Estimates for ideal, clean interfaces

| compound | theory | remark | result |
|---|---|---|---|
| P-6m2 NbN(10-10) on I-43m Li3NbO4(100) | estimated r2SCAN+rVV10 | this method failed a lab check: work of separation | work of separation (WoS) 1.72 J m-2 |
| P6<sub>3</sub>/mcm Zr<sub>5</sub>Al<sub>3</sub>C(10-10) on F-43m InP(110) | estimated r2SCAN+rVV10 | this method failed a lab check: work of separation | work of separation (WoS) 2.26 J m-2 |
| Mo(110) bonded to Cu<sub>2</sub>O(111) | estimated r2SCAN+rVV10 | this method failed a lab check: a work of adhesion's change between two substrates | interfacial cleavage energy 3.01 J m-2 |
| Cmcm SrSn(001) on Fm-3m CoSi<sub>2</sub>(111) | estimated r2SCAN+rVV10 | - | work of separation (WoS) 1.62 J m-2 |
| RuAl(110) bonded to ThO<sub>2</sub>(110) | estimated r2SCAN+rVV10 | this method failed a lab check: a work of adhesion's change between two substrates | interfacial cleavage energy 1.25 J m-2 |
| Im-3m Cs(110) on R-3m Sr<sub>2</sub>NI(11-20) | estimated r2SCAN+rVV10 | this method failed a lab check: work of separation | work of separation (WoS) 0.32 J m-2 |
| P6/mmm LaGa<sub>2</sub>(10-12) on P4<sub>2</sub>/mnm MnO<sub>2</sub>(100) | estimated r2SCAN+rVV10 | this method failed a lab check: work of separation | work of separation (WoS) 2.82 J m-2 |
| P4<sub>2</sub>/mnm TaO<sub>2</sub>(110) on Pm-3m VTc(111) | estimated r2SCAN+rVV10 | - | work of separation (WoS) 2.65 J m-2 |
| P-3m1 SiTe2(0001) on I4/mcm Ta2Si(101) | estimated r2SCAN+rVV10 | - | work of separation (WoS) 2.15 J m-2 |
| Cmcm ScGe(111) on P4/mmm NbRu(110) | estimated r2SCAN+rVV10 | - | work of separation (WoS) 3.64 J m-2 |
| Fd-3m C(111) on P-3m1 MgI2(01-11) | estimated r2SCAN+rVV10 | - | work of separation (WoS) 0.72 J m-2 |
| Fd-3m TiW(100) [bcc (100)] on I4/mmm Ba2HfS4(001) | estimated r2SCAN+rVV10 | this method failed a lab check: work of separation | work of separation (WoS) 1.3 J m-2 |
| R-3m Ba<sub>2</sub>PCl(10-14) on P4<sub>2</sub>/mnm SnO<sub>2</sub>(110) | estimated r2SCAN+rVV10 | - | work of separation (WoS) 1.45 J m-2 |
| Fm-3m InTe(110) on Cmcm ZrSi(010) | estimated r2SCAN+rVV10 | - | work of separation (WoS) 0.99 J m-2 |
| Cmcm TaB(001) on Fm-3m LaS(100) | estimated r2SCAN+rVV10 | - | work of separation (WoS) 2.54 J m-2 |
| Pm-3n V3Ge(111) on Pm-3m YB6(111) | estimated r2SCAN+rVV10 | - | work of separation (WoS) 3.3 J m-2 |